Values estimated by a neural network for materials that may not exist.

Formula	Space group	Functional	Electron mass (in the ab plane) [m_e]
VK3Se4	R3c, #161	ML-r2SCAN+rVV10	3.2
SnRb2I2Cl2	I4/mmm, #139	ML-r2SCAN+rVV10	0.223
GdCrAs2O8	P-3, #147	ML-r2SCAN+U	8.5
Rb3PbZn2F9	P-3m1	ML-r2SCAN+U	0.66
PdSb2O6	P-31m, #162	ML-r2SCAN	2.62
DyLiSe2	R-3m, #166	ML-r2SCAN+rVV10	0.38
PdBr2	I-42d	ML-r2SCAN+rVV10	1.77
MoAgCsCl6	P312, #149	ML-r2SCAN+U+rVV10	5.0